According to ML-DFT (r2SCAN), a-Al0.91W0.09 (remark: a learned potential made the glass) has a formation energy per atom of 0.10 eV per atom. According to ML-HSE06 on a learned potential's paths, O vacancy migration in V2O6H3 [P-1, #2] (ion charge: -2, path: the easiest) has an Em of 0.70 eV. According to ML-DFT (r2SCAN), GaZn2CuLa [Imm2, #44] has a G of 30.7 GPa. According to ML-DFT (r2SCAN), melt-quenched amorphous Sn0.66Ta0.25In0.09O2.08 (remark: a learned potential made the glass) has an ε(0) of 15.7.